These calculated values have been blurred a little, so none is exact

When the Ge-Ti pair (Ge_Si–Ti_Si) in beta-trisilicon tetranitride is calculated with approximate HSE, the binding energy (positive if they attract) (Fermi level at mid-gap) is -0.23 eV. When the N-Ti pair (N_O–Ti_Hf) in hafnon (hafnium(IV) silicate) is calculated with approximate HSE (remark: N_O–Ti_Hf(+5) may not be converged; the host may rearrange around N_O–Ti_Hf(+5); N_O(+5) may not be converged; the host may rearrange around N_O(+5)), the binding energy (positive if they attract) (Fermi level at the valence band's top) is 0.31 eV. When the Sb-N pair (Sb_Si–Nᵢ) in diamond cubic elemental silicon in Fd3̄m, no. 227 is calculated with approximate HSE, the binding energy (positive if they attract) (Fermi level at mid-gap) is 0.28 eV. We ran approximate HSE on the Ti-Zn pair (Ti_Al–Zn_Al) in corundum (aluminum(III) oxide) and found that its binding energy (positive if they attract) (Ti_Al(+1) + Zn_Al(-1) → Ti_Al–Zn_Al(0)) is 0.77 eV. We ran approximate HSE on Ga on Al's site next to S on N's site in wurtzite AlN in P63mc and found that its binding energy (positive if they attract) (Fermi level at mid-gap) is 0.16 eV. We ran approximate HSE on Si on Zn's site next to a vacancy of Zn in wurtzite ZnO in P63mc and found that its binding energy (positive if they attract) (Si_Zn(+2) + v_Zn(-2) → Si_Zn–v_Zn(0)) is 1.95 eV. We ran approximate HSE on the W-O pair (W_In–Oᵢ) in monoclinic InGaZnO₄ (indium gallium zinc oxide) in P2/m, no. 10 (an ordered alloy) (remark: W_In(+3) may not be converged) and found that its binding energy (positive if they attract) (Fermi level at the valence band's top) is -0.71 eV. We ran approximate HSE on the Si-vacancy pair (Si_In–Vac_In) in zinc-blende indium monophosphide (remark: Si_In–v_In(+1) can rearrange into a lower defect; the host may rearrange around Si_In–v_In(+1); Si_In–v_In can rearrange into a lower defect; v_In(0) can rearrange into a lower defect; the host may rearrange around v_In(0); v_In can rearrange into a lower defect) and found that its binding energy (positive if they attract) (Si_In(+1) + v_In(0) → Si_In–v_In(+1)) is 0.11 eV. We ran approximate HSE on the Sr-H pair (Sr_Zr–Hᵢ) in baddeleyite (zirconium(IV) oxide) (remark: the host may rearrange around Sr_Zr–H_i(+2); a lower state of Sr_Zr–H_i(+2) may be missing; the host may rearrange around Sr_Zr(0)) and found that its binding energy (positive if they attract) (Sr_Zr(0) + H_i(+1) + h⁺ → Sr_Zr–H_i(+2)) is 0.95 eV. When the Cd-Cd pair (Cd_Ga–Cd_Ga) in wurtzite gallium mononitride in P6₃mc, no. 186 is calculated with approximate HSE, the binding energy (positive if they attract) (Cd_Ga(0) + Cd_Ga(0) → Cd_Ga–Cd_Ga(0)) is 0.34 eV. When a hafnium–oxygen divacancy (Vac_Hf–Vac_O) in monoclinic ordered Hf₀.₅Zr₀.₅O₂ in Pc, no. 7 (an ordered alloy) is calculated with approximate HSE (remark: the host may rearrange around v_Hf–v_O(+1); the host may rearrange around v_Hf(-1); v_Hf can rearrange into a lower defect), the binding energy (positive if they attract) (v_Hf(-1) + v_O(+2) → v_Hf–v_O(+1)) is 1.81 eV. When the N-Si pair (N_Ge–Si_Ge) in diamond-cubic germanium is calculated with approximate HSE, the binding energy (positive if they attract) (Fermi level at the conduction band's bottom) is 0.35 eV. When the Hf-Mo pair (Hf_In–Mo_In) in bixbyite diindium trioxide in Ia3̄, no. 206 is calculated with approximate HSE, the binding energy (positive if they attract) (Hf_In(+1) + Mo_In(+1) → Hf_In–Mo_In(+2)) is -0.37 eV. When the vacancy-H pair (Vac_Ge–Hᵢ) in rutile germanium(IV) oxide is calculated with approximate HSE (remark: v_Ge–H_i can rearrange into a lower defect; v_Ge can rearrange into a lower defect), the binding energy (positive if they attract) (Fermi level at mid-gap) is 3.47 eV. When Si on As's site next to a vacancy of As in zinc-blende GaAs in F-43m is calculated with approximate HSE (remark: v_As can rearrange into a lower defect), the binding energy (positive if they attract) (Si_As(-1) + v_As(-1) → Si_As–v_As(-2)) is -0.31 eV. When the Al-Sr pair (Al_Hf–Sr_Hf) in polar orthorhombic hafnium(IV) oxide in Pca2₁, no. 29 is calculated with approximate HSE, the binding energy (positive if they attract) (Al_Hf(-1) + Sr_Hf(-2) → Al_Hf–Sr_Hf(-3)) is -0.31 eV. When the S-Cu pair (S_O–Cuᵢ) in α-quartz silicon(IV) oxide in P3₂21, no. 154 is calculated with approximate HSE, the binding energy (positive if they attract) (between neutral defects) is 0.45 eV. When Sn on C's site next to a vacancy of C in C in Fd-3m is calculated with approximate HSE, the binding energy (positive if they attract) (Sn_C(0) + v_C(+1) → Sn_C–v_C(+1)) is 9.56 eV. When the Si-Zn pair (Si_Sb–Zn_Ga) in gallium(III) antimonide-I is calculated with approximate HSE, the binding energy (positive if they attract) (Fermi level at the conduction band's bottom) is 0.02 eV. We ran approximate HSE on Be on B's site next to C on N's site in h-BN in P63/mmc and found that its binding energy (positive if they attract) (Be_B(0) + C_N(0) → Be_B–C_N(0)) is 0.52 eV. When the Sr-vacancy pair (Sr_La–Vac_O) in A-lanthanum sesquioxide is calculated with approximate HSE, the binding energy (positive if they attract) (Sr_La(-1) + v_O(+2) → Sr_La–v_O(+1)) is 0.4 eV. We ran approximate HSE on Ca on La's site next to Sr on La's site in rhombohedral LaAlO3 in R-3c and found that its binding energy (positive if they attract) (Ca_La(0) + Sr_La(0) → Ca_La–Sr_La(0)) is 0.4 eV. We ran approximate HSE on the C-C pair (C_Si–C_Si) in zinc-blende Si₀.₅Ge₀.₅ (an ordered alloy) (remark: C_Si–C_Si can rearrange into a lower defect; C_Si(0) can rearrange into a lower defect) and found that its binding energy (positive if they attract) (between neutral defects) is -0.59 eV. We ran approximate HSE on the B-O pair (B_Si–O_C) in 3C-carborundum and found that its binding energy (positive if they attract) (Fermi level at the valence band's top) is 2.32 eV.